Surrogate-model predictions

estimated r²SCAN+rVV10 run on Fd-3m LaRu2(110) on Fd-3m HfW2(110) finished: work of separation = 5.63 J/m^2